Te3S2 glass by an ML model of a learned potential -> mass density 4.8 g/cm3
AsSe glass (atomic ratio As:Se = 28:72) by an ML model of a learned potential -> mass density 4.2 g/cm3
Si–La–Al–O glass (20.5 at.% Si, 10.4 at.% La, 5 at.% Al and 64.1 at.% O) by an ML model of a learned potential -> mass density 3.6 g/cm3
amorphous Ge20Te56Se24 by an ML model of a learned potential -> mass density 5.0 g/cm3
amorphous Al55Ge38Ti7 oxide by an ML model of a learned potential -> mass density 3.3 g/cm3
SiAsTeSe glass (atomic ratio Si:As:Te:Se = 7:47:37:9) by an ML model of a learned potential -> mass density 4.8 g/cm3
La–Si–Y–O–N glass (24.2 at.% La, 13.7 at.% Si, 2.4 at.% Y, 44.8 at.% O and 14.9 at.% N) by an ML model of a learned potential -> mass density 5.3 g/cm3
Al–Si–Sr–O glass (21.6 at.% Al, 13.6 at.% Si, 2.6 at.% Sr and 62.2 at.% O) by an ML model of a learned potential -> mass density 2.7 g/cm3